Surrogate-model predictions

ML-predicted HSE06 gives As on N's site next to Si on Al's site in wurtzite AlN (remark: shallow levels aren't counted) a +1/-1 ionization level above the VBM of 5.07 eV.
estimated r2SCAN predicts that Ba(C) diffusing via V(C), q = +2 in 4H-SiC has a migration barrier of 5.37 eV.
surrogate HSE06 predicts that Y replacing a Hf atom next to an O interstitial in monoclinic HfO2 (remark: shallow levels aren't counted) has a (+2/+1) level measured from the valence band maximum of 0.24 eV.
estimated HSE06 gives a nearest-neighbor pair of interstitial manganese and a Mn_In substitution in In0.5Ga0.5As, with In and Ga in alternate (001) planes (the real alloy is mostly random) a neutral binding energy of 1.34 eV.
estimated HSE06 gives interstitial F directly beside one Li atom in place of a host Si atom in diamond cubic Si (Fd-3m) a binding energy (positive if they attract) (Li_Si(-1) + F_i(+1) → Li_Si–F_i(0)) of 1.94 eV.
estimated HSE06 gives the 1NN complex of a vacancy on the O sublattice with As substituting for O in bixbyite In2O3 an energy lowering upon pairing, As_O(+5) + v_O(+2) → As_O–v_O(+7) of -2.24 eV.
surrogate HSE06 predicts that a nearest-neighbor pair of an extra, interstitial Be atom and Al on the Zn site in wurtzite ZnO (P63mc) (remark: shallow levels aren't counted) has a +3/+1 charge-state transition energy above the VBM of 2.43 eV.
ML-predicted r2SCAN predicts that Ti on the N site paired with a N vacancy in TaN (P-6m2) (WC-type) has a diffusion barrier of 4.96 eV.
estimated HSE06 predicts that a complex of a single Lu atom replacing Mo and O at an interstitial site at nearest-neighbour separation in bulk 2H-MoS2 has a complex binding energy with E_F at the valence band's top of 0.39 eV.
ML-predicted HSE06 predicts that Sc substituting for Ga in the first coordination shell of an extra Co atom between lattice sites in wurtzite GaN has a binding energy (positive if they attract) (Sc_Ga(0) + Co_i(+3) → Sc_Ga–Co_i(+3)) of 0.22 eV.
surrogate HSE06 predicts that the Si_Sn-V_O complex in rutile SnO2 has a binding energy (positive if they attract) (Si_Sn(0) + v_O(+2) → Si_Sn–v_O(+2)) of 0.85 eV.
surrogate HSE06 gives a nearest-neighbor pair of Hf substituting for B and a Be_B substitution in bulk hexagonal BN (remark: shallow levels aren't counted) a +1/0 charge-state transition energy above the VBM of 0.38 eV.
surrogate HSE06 gives Se in place of one P atom next to the P vacancy in zinc-blende GaP (F-43m) an energy lowering upon pairing, Se_P(+1) + v_P(-2) → Se_P–v_P(-1) of 0.97 eV.
ML-predicted HSE06 predicts that Fe on Ga's site next to interstitial F in β-Ga2O3 (remark: shallow levels aren't counted) has a (0/-1) level measured from the valence band maximum of 1.53 eV.
ML-estimated r2SCAN gives Ga_int^+3 in Si3N4 (P63/m) (β-phase) a migration barrier of 0.1 eV.
estimated r2SCAN gives Ru migration by the vacancy mechanism in CoSi2 (Fm-3m) (fluorite-type, on Si's site, paired with a vacancy of Si) an activation energy for migration of 1.99 eV.
estimated HSE06 predicts that diffusing Zr interstitials in charge state 0 in bixbyite Sc2O3 has a migration barrier of 1.93 eV.
estimated HSE06 predicts that a nearest-neighbor pair of a N_O substitution and Li substituting for Mg in periclase (MgO) (remark: shallow levels aren't counted) has a thermodynamic charge transition level (0/-1) from the valence band of 1.74 eV.
ML-predicted HSE06 predicts that the B-on-La substitution paired with the C_La substitutional defect at nearest-neighbour distance in hexagonal La2O3 (remark: shallow levels aren't counted) has a transition level above valence band (+5/+4) of 0.19 eV.
ML-predicted r2SCAN predicts that W in interstitial configuration carrying total charge +6 in SnO (tetragonal) has an activation energy for migration of 1.63 eV.
surrogate HSE06 gives a nearest-neighbor pair of an extra, interstitial Be atom and Mn on the Al site in zinc-blende AlAs (remark: shallow levels aren't counted) a transition level above valence band (+1/-1) of 1.58 eV.
ML-HSE06 gives the nearest-neighbour pair of an extra Ni atom between lattice sites and the Ge_Ti substitutional defect in rutile TiO2 a binding energy of the +2 complex of 0.11 eV.
surrogate HSE06 gives the Ca-on-Al substitution immediately neighbouring the Sb_Al substitutional defect in α-Al2O3 (R-3c) (remark: shallow levels aren't counted) a transition level above valence band (+3/+2) of 0.04 eV.
surrogate r2SCAN gives N migration by the vacancy mechanism in SiO2 (P3221) (α-quartz, on O's site, paired with a vacancy of O, charge +3) a hopping barrier for long-range diffusion of 3.3 eV.